Properties predicted by machine learning for possibly hypothetical materials.

non-crystalline Se-Ge-La (41 at.% Ge and 16 at.% La, balance Se) / ML-r2SCAN (remark: a learned potential made the glass) / static dielectric constant 24
non-crystalline silicon yttrium aluminum oxide (Si0.79Y0.15Al0.06O1.895) / ML-r2SCAN (remark: a learned potential made the glass) / static dielectric constant 5.6
non-crystalline Te-Ge-Sb (22 at.% Ge and 9 at.% Sb, balance Te) / ML-r2SCAN (remark: a learned potential made the glass) / static dielectric constant 33
non-crystalline titanium zinc niobium oxide (Zn/(Ti+Zn+Nb) = 0.23, Nb/(Ti+Zn+Nb) = 0.2) / ML-r2SCAN (remark: a learned potential made the glass) / static dielectric constant 27
non-crystalline S-Se-Si-Ge (33 at.% Se, 13 at.% Si and 12 at.% Ge, balance S) / ML-r2SCAN (remark: a learned potential made the glass) / static dielectric constant 5.6
non-crystalline ZrTiON (29.6 at.% Zr, 8.8 at.% Ti, 30.8 at.% O and 30.8 at.% N) / ML-r2SCAN (remark: a learned potential made the glass) / static dielectric constant 31
non-crystalline HfTaSiON (14.9 at.% Hf, 10.5 at.% Ta, 8.5 at.% Si, 52.2 at.% O and 13.9 at.% N) / ML-r2SCAN (remark: a learned potential made the glass) / static dielectric constant 16
amorphous N65Y21P14 oxide / ML-r2SCAN (remark: a learned potential made the glass) / static dielectric constant 8
amorphous Ta60Pb25Bi15 oxide / ML-r2SCAN (remark: a learned potential made the glass) / static dielectric constant 22
non-crystalline YBTeON (21.6 at.% Y, 12.8 at.% B, 9.7 at.% Te, 26.3 at.% O and 29.7 at.% N) / ML-r2SCAN (remark: a learned potential made the glass) / static dielectric constant 18
non-crystalline S-Ge-Se-Sb (13 at.% Ge, 4 at.% Se and 3 at.% Sb, balance S) / ML-r2SCAN (remark: a learned potential made the glass) / static dielectric constant 5.8
non-crystalline HfSiON (35.4 at.% Hf, 4.4 at.% Si, 21.7 at.% O and 38.6 at.% N) / ML-r2SCAN (remark: a learned potential made the glass) / static dielectric constant 24